Machine-learning estimates, not calculations

surrogate r2SCAN+rVV10 predicts that I4/mmm Gd2BiO2(103) grown on P2_12_12_1 BaSiO3(001) (remark: this method failed a lab check: work of separation) has a work of separation of 1.1 J/m².
surrogate r2SCAN+rVV10 predicts that Pm-3m PdCu3(100) grown on Pm-3m ZrIr3(100) has a work of separation of 4.19 J/m².
surrogate r2SCAN+rVV10 predicts that Im-3m Cr(100) grown on Fd-3m NdMg2(110) has a work of separation of 2.39 J/m².
surrogate r2SCAN+rVV10 predicts that Im-3m Ta(110) grown on P-43n Ag3PO4(100) (remark: this method failed a lab check: work of separation) has a work of separation of 3.6 J/m².
surrogate r2SCAN+rVV10 predicts that I4_1md TaAs(101) grown on I4/mmm MoSi2(001) has a work of separation of 2.82 J/m².
surrogate r2SCAN+rVV10 predicts that P6222 TaGe2(0001) on I4/mmm In(101) has a work of separation of 1.68 J/m².
surrogate r2SCAN+rVV10 gives Cmcm ZrSi2(001) on R-3m BaGeF6(01-12) (remark: this method failed a lab check: work of separation) a work of separation of 0.82 J/m².
surrogate r2SCAN+rVV10 predicts that P-3m1 CaCd2Sb2(0001) grown on R3m BaTiO3(11-20) has a work of separation of 0.7 J/m².
surrogate r2SCAN+rVV10 gives Pnma Pt2Ge3(100) grown on P4_32_12 Y2Ge2O7(100) (remark: this method failed a lab check: work of separation) a work of separation of 1.19 J/m².
surrogate r2SCAN+rVV10 gives Cmc2_1 K2Se3(110) grown on C2/c MgGeO3(11-1) a work of separation of 0.68 J/m².
surrogate r2SCAN+rVV10 gives the Na(110)–rock salt-type LiCl(110) interface (remark: this method failed a lab check: a work of adhesion's change between two substrates) a work of separation of 0.3 J/m².
surrogate r2SCAN+rVV10 gives Fm-3m TiN(100) grown on Im-3m Ra(100) a work of separation of 0.67 J/m².
surrogate r2SCAN+rVV10 gives P4_2/mnm FeF2(001) grown on R-3 MgPSe3(0001) a work of separation of 0.41 J/m².
surrogate r2SCAN+rVV10 predicts that Fm-3m Rh(111) grown on Fm-3m LaS(100) has a work of separation of 2.69 J/m².
surrogate r2SCAN+rVV10 predicts that I4_1md TaP(001) grown on I4/mmm TiAl3(101) has a work of separation of 4.09 J/m².
surrogate r2SCAN+rVV10 gives Pm-3m YPt3(110) on P21/c MoO2(100) a work of separation of 2.1 J/m².
surrogate r2SCAN+rVV10 predicts that the Cu3Au(111)–aluminium diboride-type MgB2(10−11) interface (remark: this method has passed no lab check, and failed one on pairs that react) has a work of separation of 2.68 J/m².
surrogate r2SCAN+rVV10 predicts that the Bi(0001)–B-terminated aluminium diboride-type MgB2(10−14) interface (remark: this method has passed no lab check, and failed one on pairs that react) has a work of separation of 0.74 J/m².
surrogate r2SCAN+rVV10 predicts that P63/mmc ZrNi3(0001) on F-43m AlSb(111)B (remark: this method failed a lab check: work of separation) has a work of separation of 2.23 J/m².
surrogate r2SCAN+rVV10 gives Cmcm ZrSi2(021) grown on P6_3/mmc Cr2AlC(0001) a work of separation of 4.4 J/m².
surrogate r2SCAN+rVV10 predicts that P2/c InTaO4(010) on Pnma Ca2Sn(100) has a work of separation of 1.68 J/m².
surrogate r2SCAN+rVV10 gives R-3m As(0001) grown on R-3m Bi2Te3(0001) (remark: this method failed a lab check: work of separation) a work of separation of 0.26 J/m².
surrogate r2SCAN+rVV10 gives Fm-3m LaTe(100) grown on P6_3/mmc Ti3AlC2(0001) a work of separation of 1.92 J/m².
surrogate r2SCAN+rVV10 predicts that P-4m2 HgCdTe2(112) [zincblende (110)] grown on Fm-3m MgS(100) has a work of separation of 0.24 J/m².